Q: What does ML-r²SCAN give for the (112) surface of Cu2Ge5Sb5Mo2W (space group Cmcm)?
A: The surface energy is 1.01 J m-2.

Q: What does ML-r²SCAN give for the (01-2) surface of CuMn15O32 (space group P1)?
A: The surface energy is 0.92 J m-2.

Task: estimate the ML-r²SCAN result for the (120) surface of Zn6SiO8 (space group Cmcm).
Answer: surface energy 0.93 J m-2

Q: What does ML-r²SCAN give for the (101) BaInNiAgAu surface (space group Cmmm, orthorhombic)?
A: The surface energy is 0.73 J m-2.

Task: estimate the ML-r²SCAN+U result for the (31-1) surface of Ge2ON2 (space group C2/m).
Answer: surface energy 1.35 J m-2

Task: estimate the ML-r²SCAN+rVV10 result for the (121) ZnTe₂ surface (space group Pnnm, orthorhombic).
Answer: surface energy 0.35 J m-2

Q: What does ML-r²SCAN give for the (21̄1̄2) Hf₂AgSi₃ surface (space group P3₁12, trigonal)?
A: The surface energy is 1.52 J m-2.

Q: What does ML-r²SCAN give for the (100) surface of Ta3Cr3Mo (space group Fd-3m)?
A: The surface energy is 3.45 J m-2.

Q: What does ML-r²SCAN+rVV10 give for the (110) Cs₉SbTe₃ surface (space group P4/mmm, tetragonal)?
A: The surface energy is 0.21 J m-2.

Q: What does ML-r²SCAN give for the (100) PdAl₂ surface (space group I4/mcm, tetragonal)?
A: The surface energy is 1.33 J m-2.

Task: estimate the ML-r²SCAN result for the (101) surface of Ra8Hf3Ta4O24 (space group I4/mmm).
Answer: surface energy 1.17 J m-2

Q: What does ML-r²SCAN give for the (111) ZnBaSe₂ surface (space group Pmmn, orthorhombic)?
A: The surface energy is 0.40 J m-2.

Q: What does ML-GGA-PBEsol give for the (0001) Sc₄Nb₄C₃N₅ surface (space group R3̄m, rhombohedral)?
A: The surface energy is 2.46 J m-2.

Q: What does ML-r²SCAN+rVV10 give for the (001) Mn₅AgAs₂ surface (space group Pmmn, orthorhombic)?
A: The surface energy is 1.07 J m-2.

Task: estimate the ML-r²SCAN result for the (100) TiGeSi surface (space group I4₁/amd, tetragonal).
Answer: surface energy 1.50 J m-2

Q: What does ML-r²SCAN give for the (101̄1) RbHS surface (space group P6₃/mmc, hexagonal)?
A: The surface energy is 0.17 J m-2.